Surrogate-model predictions

{"compound": "α-Al2O3", "space_group": "R-3c", "system": "C on Al's site next to In on Al's site", "method": "estimated HSE06 hybrid DFT", "E_b for C_Al (q = +2) + In_Al (q = 0) ⇌ (C_Al–In_Al) (q = +2) (energy cost of separating the pair) [eV]": 0.46}
{"compound": "α-quartz SiO2", "space_group": "P3221", "system": "Cu on Si's site next to interstitial Li", "method": "ML-HSE06 hybrid DFT", "E_b for Cu_Si (q = -3) + Liᵢ (q = +1) ⇌ (Cu_Si–Liᵢ) (q = -2) (energy cost of separating the pair) [eV]": 3.65}
{"compound": "h-BN", "space_group": "P6₃/mmc", "system": "Ti–O defect pair (TiB–ON)", "method": "ML-HSE06 hybrid DFT", "E_b for O_N (q = +1) + Ti_B (q = +1) ⇌ (O_N–Ti_B) (q = +2) (energy cost of separating the pair) [eV]": -0.59}
{"compound": "m-ZrO₂", "system": "Co–Ca defect pair (Coᵢ–Ca_Zr)", "method": "ML-estimated HSE06 hybrid DFT", "E_b for Ca_Zr (q = -2) + Coᵢ (q = 0) ⇌ (Ca_Zr–Coᵢ) (q = -2) (energy cost of separating the pair) [eV]": 0.39}
{"compound": "monoclinic HfO₂", "system": "Cu–Nb defect pair (Cuᵢ–Nb_Hf)", "method": "ML-estimated HSE06 hybrid DFT", "remark": "shallow levels aren't counted", "trap level E_t − E_v (3+/2+) [eV]": 2.08}
{"compound": "beta-Si₃N₄", "system": "Mn–Mg defect pair (MnSi–MgSi)", "method": "ML-estimated HSE06 hybrid DFT", "E_b for Mg_Si (q = 0) + Mn_Si (q = +1) ⇌ (Mg_Si–Mn_Si) (q = +1) (energy cost of separating the pair) [eV]": 0.82}
{"compound": "CdTe", "system": "N diffusing interstitially, -2 charge state", "method": "ML-predicted r2SCAN meta-GGA", "migration barrier [eV]": 1.15}
{"compound": "HfZrO₄", "space_group": "Pc", "system": "Se–Al defect pair (SeO–AlZr), ordered alloy structure", "method": "ML-HSE06 hybrid DFT", "E_b for Fermi level at the conduction band minimum (energy cost of separating the pair) [eV]": 0.87}
{"compound": "zinc-blende GaAs", "space_group": "F-43m", "system": "Mo on Ga's site next to Zn on Ga's site", "method": "surrogate HSE06 hybrid DFT", "E_b for Fermi level in the middle of the gap (energy cost of separating the pair) [eV]": 0.34}
{"compound": "SiC", "space_group": "F4̄3m", "system": "Ti diffusing interstitially, 3C, +3 charge state", "method": "estimated r2SCAN meta-GGA", "migration barrier [eV]": 2.84}
{"compound": "monoclinic Ga₂O₃", "system": "Ga–La defect pair (Gaᵢ–La_Ga)", "method": "estimated HSE06 hybrid DFT", "remark": "shallow levels aren't counted", "trap level E_t − E_v (3+/+) [eV]": 3.62}
{"compound": "zircon-type ZrSiO₄", "system": "Sn–Hf defect pair (SnZr–HfSi)", "method": "ML-predicted HSE06 hybrid DFT", "E_b for Hf_Si (q = 0) + Sn_Zr (q = +1) ⇌ (Hf_Si–Sn_Zr) (q = +1) (energy cost of separating the pair) [eV]": 0.27}
{"compound": "wurtzite GaN", "space_group": "P63mc", "system": "Nb on Ga's site next to Ta on Ga's site", "method": "ML-estimated HSE06 hybrid DFT", "E_b for Nb_Ga (q = +1) + Ta_Ga (q = +1) ⇌ (Nb_Ga–Ta_Ga) (q = +2) (energy cost of separating the pair) [eV]": 0.32}
{"compound": "diamond cubic Si", "space_group": "Fd-3m", "system": "Ca on Si's site next to interstitial Fe", "method": "ML-estimated HSE06 hybrid DFT", "remark": "shallow levels aren't counted", "acceptor ionization energy (0/-) [eV]": 0.85}
{"compound": "fluorite CaF₂", "system": "H–Al defect pair (Hᵢ–Al_Ca)", "method": "ML-estimated HSE06 hybrid DFT", "remark": "shallow levels aren't counted", "trap level E_t − E_v (0/2-) [eV]": 9.39}
{"compound": "AlN", "system": "Li–Ga defect pair (Liᵢ–Ga_N)", "method": "ML-HSE06 hybrid DFT", "remark": "shallow levels aren't counted", "trap level E_t − E_v (3+/2+) [eV]": 1.02}